Estimated by a model fitted to DFT

compound; method; remark; result
P6422 TaSi2(10-10) on Fm-3m NbC(100); ML-r2SCAN+rVV10; -; work of separation (WoS) 2.57 J m⁻²
Fm-3m Rb2O(111) on F-43m InSb(111)A; ML-r2SCAN+rVV10; -; work of separation (WoS) 0.87 J m⁻²
trigonal GaAsO4(01-12) with a B2 LiTl(100) overlayer; ML-r2SCAN+rVV10; this method failed a lab check: work of separation; work of separation (WoS) 2.25 J m⁻²
cubic TaC(100) with a tetragonal Hf2Si(101) overlayer; ML-r2SCAN+rVV10; -; work of separation (WoS) 3.07 J m⁻²
I41/amd Sn(101) on P21/m HfTe3(001); ML-r2SCAN+rVV10; -; work of separation (WoS) 0.64 J m⁻²
CuAu-I-type MnPt(101) with a tetragonal CuAl2(110) overlayer; ML-r2SCAN+rVV10; -; work of separation (WoS) 3.28 J m⁻²
orthorhombic CaSnO3(010) with a rhombohedral NaInS2(10-14) overlayer; ML-r2SCAN+rVV10; -; work of separation (WoS) 1.48 J m⁻²
CuPd(110) on BaWO4(101) (scheelite structure); ML-r2SCAN+rVV10; this method failed a lab check: a work of adhesion's change between two substrates; interfacial cleavage energy 0.64 J m⁻²
monoclinic NbSb2(10-1) with an orthorhombic BaAg2(011) overlayer; ML-r2SCAN+rVV10; -; work of separation (WoS) 1.25 J m⁻²
W5Si3-type V5Si3(110) with a cubic Co2MnSi(110) overlayer; ML-r2SCAN+rVV10; -; work of separation (WoS) 4.5 J m⁻²
I4/mmm OsAl2(001) on P-3m1 HfSe2(0001); ML-r2SCAN+rVV10; -; work of separation (WoS) 0.99 J m⁻²
Cmc21 Al4CO4(010) on P42/mnm NiF2(101); ML-r2SCAN+rVV10; -; work of separation (WoS) 1.52 J m⁻²